Approximate values from a learned model for real and hypothetical materials (not simulated directly):

Within ML-DFT-r2SCAN, rhombohedral Cd<sub>2</sub>AuK (space group R3m) is found to have a predicted band gap of 0.00 eV.

Within ML-DFT-r2SCAN, amorphous Ta<sub>2</sub>O<sub>5</sub>-SiO<sub>2</sub>-Al<sub>2</sub>O<sub>3</sub>-SrO (31.1 mol% Ta<sub>2</sub>O<sub>5</sub>, 17 mol% Al<sub>2</sub>O<sub>3</sub> and 4.4 mol% SrO, balance SiO<sub>2</sub>) (remark: a learned potential made the glass) is found to have a predicted gap with tail states of 3.79 eV.